Machine-learning estimates for possibly hypothetical materials (not first-principles results):

intermetallic Hf<sub>3</sub>Sc<sub>2</sub>Cu<sub>18</sub>Pt (No. 166) by ML-DFT-r2SCAN => Drude plasma energy ħΩ_p 3.43 eV
vanadium zinc sulfide (V<sub>6</sub>ZnS<sub>2</sub>) (No. 189) by ML-DFT-r2SCAN => Drude plasma energy ħΩ_p 1.78 eV
Mg3PtAu2Ga3 (P-62m) by ML-DFT-r2SCAN => Drude plasma energy ħΩ_p 5.61 eV
Ir2HfGa (P4/mmm) by ML-DFT-r2SCAN => Drude plasma energy ħΩ_p 5.68 eV
intermetallic Ba<sub>6</sub>CuZn<sub>5</sub> (No. 71) by ML-DFT-r2SCAN => Drude plasma energy ħΩ_p 3.72 eV
magnesium zirconium selenide (MgZr<sub>4</sub>Se<sub>8</sub>) (No. 12) by ML-DFT-r2SCAN => Drude plasma energy ħΩ_p 2.88 eV
intermetallic Sr<sub>2</sub>NiIr<sub>3</sub>Sn<sub>4</sub> (No. 14) by ML-DFT-r2SCAN => Drude plasma energy ħΩ_p 3.29 eV
intermetallic Y<sub>2</sub>InCo (No. 160) by ML-r2SCAN+rVV10 => Drude plasma energy ħΩ_p 2.22 eV
Zr3MoN5 (Cm) by ML-DFT-r2SCAN => Drude plasma energy ħΩ_p 2.22 eV
Y3Rh7Cu2 (R-3m) by ML-DFT-r2SCAN => Drude plasma energy ħΩ_p 2.96 eV
BaMo6Ge4 (P-6m2) by ML-DFT-r2SCAN => Drude plasma energy ħΩ_p 2.90 eV
intermetallic La<sub>5</sub>Al<sub>2</sub>Zn (No. 140) by ML-DFT-r2SCAN => Drude plasma energy ħΩ_p 2.03 eV
intermetallic Li<sub>2</sub>MgGa (No. 129) by ML-DFT-r2SCAN => Drude plasma energy ħΩ_p 5.76 eV
RhPd7Pt4 (P-3m1) by ML-DFT-r2SCAN => Drude plasma energy ħΩ_p 6.37 eV
Sc3Ru3GaSi2 (P-62m) by ML-DFT-r2SCAN => Drude plasma energy ħΩ_p 3.12 eV
Zr<sub>4</sub>Sc<sub>2</sub>TiPt<sub>4</sub>Au<sub>2</sub> (No. 123) by ML-DFT-r2SCAN => Drude plasma energy ħΩ_p 4.19 eV
intermetallic LaScCa<sub>4</sub> (No. 2) by ML-DFT-r2SCAN => Drude plasma energy ħΩ_p 1.48 eV
intermetallic Ag<sub>3</sub>Au<sub>6</sub>Zn (No. 11) by ML-DFT-r2SCAN => Drude plasma energy ħΩ_p 7.00 eV
Y<sub>4</sub>SnFS<sub>2</sub> (No. 10) by ML-DFT-r2SCAN => Drude plasma energy ħΩ_p 3.22 eV
Sc<sub>8</sub>SiSe<sub>4</sub>S<sub>3</sub> (No. 166) by ML-DFT-r2SCAN => Drude plasma energy ħΩ_p 3.64 eV
intermetallic Ca<sub>2</sub>Ag<sub>2</sub>Zn (No. 71) by ML-DFT-r2SCAN => Drude plasma energy ħΩ_p 5.18 eV
intermetallic YCu<sub>4</sub>Ni<sub>8</sub> (No. 139) by ML-DFT-r2SCAN => Drude plasma energy ħΩ_p 3.58 eV
titanium gallium germanide (TiGa<sub>2</sub>Ge) (No. 139) by ML-DFT-r2SCAN => Drude plasma energy ħΩ_p 4.50 eV
In<sub>14</sub>Si<sub>2</sub>Sn<sub>7</sub>P (No. 225) by ML-DFT-r2SCAN => Drude plasma energy ħΩ_p 3.30 eV